Crystal, Symmetry, Method, Result
orthorhombic KYMo₂O₈, "Pbcn, No. 60", ML-r2SCAN, effective hole mass along the crystallographic c axis 5.6 m_e
rhombohedral Pd₃NiCu₄, "R3, No. 146", ML-r2SCAN, incompressibility K 174 GPa